| Crystal | Symmetry | Functional | Bulk modulus [GPa] |
|---|---|---|---|
| Ti2GeW2Au | P-1 | ML-r2SCAN | 195 |